non-crystalline zirconium silicon tellurium oxide (Si/(Zr+Si+Te) = 0.15, Te/(Zr+Si+Te) = 0.06) was studied in ML-r2SCAN with HSE06's shift (remark: a learned potential made the glass; this method failed a lab check), where its n at 633 nm equals 2.094.

Within ML-r2SCAN with HSE06's shift, amorphous Si52P25K23 oxide (remark: a learned potential made the glass; this method failed a lab check) is found to have a n at 633 nm of 1.471.

non-crystalline Si0.51P0.18Ti0.17Al0.14Ox was studied in ML-r2SCAN with HSE06's shift (remark: a learned potential made the glass; this method failed a lab check), where its n at 633 nm equals 1.600.

Within ML-r2SCAN with HSE06's shift, non-crystalline Ga0.55Al0.24Zn0.13In0.08Ox (remark: a learned potential made the glass; this method failed a lab check) is found to have a n at 633 nm of 1.856.

Within ML-r2SCAN with HSE06's shift, non-crystalline Mg-Nb-O-N (cation ratio Mg:Nb = 70:30, N/(N+O) = 0.36) (remark: a learned potential made the glass; this method failed a lab check) is found to have a n at 633 nm of 2.136.

non-crystalline Si-Y-B-O-N (cation ratio Si:Y:B = 65:26:9, N/(N+O) = 0.95) was studied in ML-r2SCAN with HSE06's shift (remark: a learned potential made the glass; this method failed a lab check), where its n at 633 nm equals 2.155.

Within ML-r2SCAN with HSE06's shift, non-crystalline B0.39Hf0.34Y0.27Ox (remark: a learned potential made the glass; this method failed a lab check) is found to have a n at 633 nm of 1.887.

non-crystalline Hf-Ga-O-N (cation ratio Hf:Ga = 74:26, N/(N+O) = 0.5) was studied in ML-r2SCAN with HSE06's shift (remark: a learned potential made the glass; this method failed a lab check), where its n at 633 nm equals 2.402.